La2O2(SO4) in C2/c, N on O's site, in the growth that favours it most by ML-r2SCAN with HSE06 band edges (remark: further charges may be stable) → energy of formation for net charge 0 with the electron chemical potential at the VBM 3.38 eV
SrSc2S4 in Pnma, #62, zirconium at the scandium position, in the growth that favours it most by ML-r2SCAN with HSE06 band edges (remark: further charges may be stable) → energy of formation for net charge 0 with the electron chemical potential at the VBM 0.28 eV
ordered Hg0.125Zn0.875Se in F-43m, #216, aluminum at the zinc position, in the growth that favours it most by ML-r2SCAN with HSE06 band edges (remark: further charges may be stable) → energy of formation for net charge 0 with the electron chemical potential at the VBM 0.88 eV
NdPS in Pnma, Se on S's site, in the growth that favours it most by ML-r2SCAN with HSE06 band edges (remark: further charges may be stable) → energy of formation for net charge 0 with the electron chemical potential at the VBM 0.06 eV